amorphous As14Se69Te13S4 was studied in ML-r²SCAN with HSE06's shift (remark: a learned potential made the glass; this method failed a lab check), where its estimated Tauc gap equals 1.2 eV.

Within ML-r²SCAN with HSE06's shift, a-La31.6Y6Al2.4O60 (remark: a learned potential made the glass; this method failed a lab check) is found to have an estimated Tauc gap of 5.0 eV.

a-SiAsTe (atomic ratio Si:As:Te = 11:45:44) was studied in ML-r²SCAN with HSE06's shift (remark: a learned potential made the glass; this method failed a lab check), where its estimated Tauc gap equals 0.8 eV.

Within ML-r²SCAN with HSE06's shift, amorphous Si67Co21Al12 oxide (remark: a learned potential made the glass; this method failed a lab check) is found to have an estimated Tauc gap of 4.8 eV.

a-Si22.3Ti5.7Hf5.3O66.7 was studied in ML-r²SCAN with HSE06's shift (remark: a learned potential made the glass; this method failed a lab check), where its estimated Tauc gap equals 4.7 eV.

a-GeAsTe (atomic ratio Ge:As:Te = 45:25:30) was studied in ML-r²SCAN with HSE06's shift (remark: a learned potential made the glass; this method failed a lab check), where its estimated Tauc gap equals 0.4 eV.

a-Al34.3La4.8Y4.3O39.6N17 was studied in ML-r²SCAN with HSE06's shift (remark: a learned potential made the glass; this method failed a lab check), where its estimated Tauc gap equals 4.6 eV.

Within ML-r²SCAN with HSE06's shift, amorphous Ge15Se55Te30 (remark: a learned potential made the glass; this method failed a lab check) is found to have an estimated Tauc gap of 1.1 eV.

Within ML-r²SCAN with HSE06's shift, a-InGeTeSe (atomic ratio In:Ge:Te:Se = 15:19:58:8) (remark: a learned potential made the glass; this method failed a lab check) is found to have an estimated Tauc gap of 0.7 eV.

Within ML-r²SCAN with HSE06's shift, a-Hf23.5La15.6O42N18.9 (remark: a learned potential made the glass; this method failed a lab check) is found to have an estimated Tauc gap of 3.5 eV.

a-GeSiAsSb (atomic ratio Ge:Si:As:Sb = 32:4:39:25) was studied in ML-r²SCAN with HSE06's shift (remark: a learned potential made the glass; this method failed a lab check), where its estimated Tauc gap equals 0.4 eV.

a-InSbSe (atomic ratio In:Sb:Se = 51:33:16) was studied in ML-r²SCAN with HSE06's shift (remark: a learned potential made the glass; this method failed a lab check), where its estimated Tauc gap equals 0.3 eV.

amorphous Ge28As45Se27 was studied in ML-r²SCAN with HSE06's shift (remark: a learned potential made the glass; this method failed a lab check), where its estimated Tauc gap equals 0.9 eV.

amorphous Si57Ge23N14Zr6 oxide was studied in ML-r²SCAN with HSE06's shift (remark: a learned potential made the glass; this method failed a lab check), where its estimated Tauc gap equals 5.6 eV.

Within ML-r²SCAN with HSE06's shift, a-Si13.7Ti10.9Y10.5O64.9 (remark: a learned potential made the glass; this method failed a lab check) is found to have an estimated Tauc gap of 4.5 eV.

amorphous Se51Ge39Al10 oxide was studied in ML-r²SCAN with HSE06's shift (remark: a learned potential made the glass; this method failed a lab check), where its estimated Tauc gap equals 4.6 eV.

amorphous Cu51Ca25Si24 oxide was studied in ML-r²SCAN with HSE06's shift (remark: a learned potential made the glass; this method failed a lab check), where its estimated Tauc gap equals 3.9 eV.

Within ML-r²SCAN with HSE06's shift, amorphous Al52Si24Ta18Hf6 oxynitride with 35% N (remark: a learned potential made the glass; this method failed a lab check) is found to have an estimated Tauc gap of 4.0 eV.

Within ML-r²SCAN with HSE06's shift, a-Si14Al12.1Sr7.6Ti4.2O62.1 (remark: a learned potential made the glass; this method failed a lab check) is found to have an estimated Tauc gap of 4.7 eV.

Within ML-r²SCAN with HSE06's shift, a-Al16.4Si16Li5.1Ba1.6O60.9 (remark: a learned potential made the glass; this method failed a lab check) is found to have an estimated Tauc gap of 6.4 eV.

Within ML-r²SCAN with HSE06's shift, a-Pb14.9Te10Ti7.3Ge6.1O61.7 (remark: a learned potential made the glass; this method failed a lab check) is found to have an estimated Tauc gap of 3.6 eV.

Within ML-r²SCAN with HSE06's shift, amorphous Al62La25Ge13 oxide (remark: a learned potential made the glass; this method failed a lab check) is found to have an estimated Tauc gap of 5.8 eV.

Within ML-r²SCAN with HSE06's shift, a-Zr26.8Na6.3Al4.1O62.8 (remark: a learned potential made the glass; this method failed a lab check) is found to have an estimated Tauc gap of 5.3 eV.

a-ZrInTeSe (atomic ratio Zr:In:Te:Se = 9:6:65:20) was studied in ML-r²SCAN with HSE06's shift (remark: a learned potential made the glass; this method failed a lab check), where its estimated Tauc gap equals 0.7 eV.